Machine-learning estimates, not calculations

According to surrogate HSE06, Co at an interstitial site as a nearest neighbour of substitutional In on the Sn site in romarchite (SnO) has a binding energy (Fermi level at mid-gap) of 0.66 eV.

At the ML-HSE06 hybrid DFT level, the carbon interstitial complexed with the vanadium interstitial in diamond cubic silicon (remark: shallow levels aren't counted) shows an acceptor ionization energy (0/1-) of 1.06 eV.

According to ML-estimated HSE06, the nearest-neighbour configuration of substitutional Ga on the Si site and the C-on-Si substitution in zinc-blende SiGe (an ordered alloy) has a pair binding energy at total charge -1 of 0.09 eV.

According to ML-HSE06, I on O's site next to Li on Al's site in α-Al2O3 (remark: shallow levels aren't counted) has a depth of the +4/+3 level below the CBM of 7.44 eV.

According to ML-estimated HSE06, the 1NN complex of Se substituting for C with a single Te atom replacing C in 3C-SiC has a charge-conserving binding energy for Se_C(+2) + Te_C(+2) + e⁻ → Se_C–Te_C(+3) of -1.39 eV.

According to surrogate HSE06, interstitial manganese diffusion in MgO [Fm-3m] (rock-salt, charge +1) has a kinetic barrier to long-range diffusion of 0.4 eV.

At the ML-HSE06 level, Re on Al's site next to Y on Al's site in wurtzite AlN shows a binding energy (Fermi level at mid-gap) of 0.2 eV.

According to ML-estimated HSE06, a fluorine atom occupying an oxygen site paired with a Sn_Al substitution in rhombohedral LaAlO3 [R-3c] has a pair binding energy (F_O(+1) + Sn_Al(0) + 2 e⁻ → F_O–Sn_Al(-1)) of 0.66 eV.

At the surrogate HSE06 level, the P-on-Zr substitution as a nearest neighbour of the Nb-on-Zr substitution in monoclinic ZrO2 [P21/c] (remark: shallow levels aren't counted) shows a thermodynamic charge transition level (-2/-4) from the valence band of 5.01 eV.

According to estimated HSE06, Mo on W's site next to interstitial Cu in 2H-WSe2 [P63/mmc] has a complex binding energy for total charge 0 of -0.08 eV.

At the surrogate HSE06 level, the nearest-neighbour pair of Cl occupying one N site and the Se_N substitutional defect in sinoite (Si2N2O) shows a binding energy (positive if they attract) (Cl_N(0) + Se_N(+1) → Cl_N–Se_N(+1)) of 0.37 eV.

At the ML-HSE06 level, the Mg_Ga substitutional defect with Be on the Zn sublattice as its nearest neighbour in InGaZnO4 [P2/m] (an ordered alloy) (remark: shallow levels aren't counted) shows a E(+1/0) − E_VBM of 0.21 eV.